Estimated by a model fitted to DFT

We ran ML-r2SCAN+rVV10 on Ti3AlN(100) deposited on TiNiSn(110) (remark: this method failed a lab check: work of separation) and found that its work of interfacial separation is 3 J m-2.

When YTaO4(−111) covered by Ag(001) is calculated with ML-r2SCAN+rVV10 (remark: this method failed a lab check: a work of adhesion's change between two substrates), the work of separation (WoS) is 0.66 J m-2.

We ran ML-r2SCAN+rVV10 on Pm-3m TbMg(100) on Cmce BaSiN2(010) (remark: this method failed a lab check: work of separation) and found that its work of interfacial separation is 1.12 J m-2.

We ran ML-r2SCAN+rVV10 on HfSe3(101) deposited on Na2PtO2(001) and found that its work of interfacial separation is 0.46 J m-2.

When LaSeF(0001) deposited on Rb2PtS2(011) is calculated with ML-r2SCAN+rVV10, the work of interfacial separation is 0.55 J m-2.

We ran ML-r2SCAN+rVV10 on NiB(111) deposited on Pt2Si3(10-10) and found that its work of interfacial separation is 2.23 J m-2.

When Hf3AlN(021) deposited on rhombohedral CuAlO2(01-12) is calculated with ML-r2SCAN+rVV10 (remark: this method failed a lab check: work of separation), the work of interfacial separation is 2.45 J m-2.

When P213 RhSi(110) on Pm-3m Ti3AlN(110) is calculated with ML-r2SCAN+rVV10, the work of interfacial separation is 4.41 J m-2.

When Y(0001) on BN(0001) (layered boron nitride structure) is calculated with ML-r2SCAN+rVV10 (remark: this method failed its lab check), the work of separation (WoS) is 0.37 J m-2.

We ran ML-r2SCAN+rVV10 on Co2FeAl(110) deposited on PrPt2(100) and found that its work of interfacial separation is 3.39 J m-2.

When Au(111) deposited on PdCu3(111) is calculated with ML-r2SCAN+rVV10, the work of interfacial separation is 2.93 J m-2.

We ran ML-r2SCAN+rVV10 on Fm-3m Cu(111) on Pnnm CaBr2(010) (remark: this method failed a lab check: work of separation) and found that its work of interfacial separation is 0.48 J m-2.

When P42/mnm MoO2(100) on P63/mmc Dy(10-11) is calculated with ML-r2SCAN+rVV10, the work of interfacial separation is 4.04 J m-2.

We ran ML-r2SCAN+rVV10 on P63/mmc NiAs(10-11) on R-3m Ti8C5(01-15) and found that its work of interfacial separation is 3.52 J m-2.

When NiB(110) deposited on GaAs(110) is calculated with ML-r2SCAN+rVV10 (remark: this method failed a lab check: work of separation), the work of interfacial separation is 1.92 J m-2.

When P-3m1 BaMg2Sb2(0001) on C2/c Y2SiO5(11-1) is calculated with ML-r2SCAN+rVV10, the work of interfacial separation is 1.19 J m-2.